Compound & Functional & Hole barrier from AlTaO4 into Ag2ZnSnS4 [eV] \\
\hline
Pbcn AlTaO4(001) on I-42m Ag2ZnSnS4(001) & ML-r2SCAN+rVV10 with HSE06 band edges & -3.79 \\